Machine-learning estimates, not calculations

Pnma SrNbO3(100)/P-4m2 InGaP2(100) [zincblende (110)] stack by ML-r2SCAN+rVV10 (remark: this method failed a lab check: work of separation) → interface separation energy 1.42 J/m^2
Fm-3m Yb(111) on Pm-3m MgPd(100) by ML-r2SCAN+rVV10 → interface separation energy 3.17 J/m^2
I4/mcm Mo5Si3(100)/Fm-3m HfN(100) stack by ML-r2SCAN+rVV10 → interface separation energy 3.12 J/m^2
P4/mbm V3B2(201)/Pm-3m ScPd3(110) stack by ML-r2SCAN+rVV10 → interface separation energy 4.1 J/m^2
Pm-3m HoTl(100)/Fd-3m YIr2(111) stack by ML-r2SCAN+rVV10 → interface separation energy 3.75 J/m^2
P6/mmm SrPd5(0001)/Pnma IrSi(010) stack by ML-r2SCAN+rVV10 → interface separation energy 3.72 J/m^2
Fm-3m HfN(100)/R-3m AgInO2(01-12) stack by ML-r2SCAN+rVV10 (remark: this method failed a lab check: work of separation) → interface separation energy 3.08 J/m^2
F-43m LiZnP(110)/Fd-3m Lu2Ti2O7(110) stack by ML-r2SCAN+rVV10 → interface separation energy 0.7 J/m^2
P4/mmm TiAlN2(001) [rock salt (100)] on Fm-3m ErAs(100) by ML-r2SCAN+rVV10 → interface separation energy 1.84 J/m^2
Pm-3m Ba3SnO(110)/C2/m CoGe(001) stack by ML-r2SCAN+rVV10 → interface separation energy 1.75 J/m^2
Cmcm TaB(111)/Cmmm Ta5B6(010) stack by ML-r2SCAN+rVV10 → interface separation energy 5.71 J/m^2
Fm-3m LaS(100) on Pm-3m LiTl(110) by ML-r2SCAN+rVV10 → interface separation energy 0.89 J/m^2
P42/mnm TaO2(110)/R-3m TlErS2(0001) stack by ML-r2SCAN+rVV10 (remark: this method failed a lab check: work of separation) → interface separation energy 0.53 J/m^2
P-62m TaN(10-10)/P63/mmc InGaO3(0001) stack by ML-r2SCAN+rVV10 (remark: this method failed a lab check: work of separation) → interface separation energy 2.67 J/m^2
P43212 SiO2(001)/Fd-3m Ca2Ta2O7(100) stack by ML-r2SCAN+rVV10 → interface separation energy 2.72 J/m^2
Rh(111) deposited on Ru-terminated RuSi(111) by ML-r2SCAN+rVV10 (remark: this method has passed no lab check, and failed one on pairs that react) → work of interfacial separation per unit area 4.02 J/m^2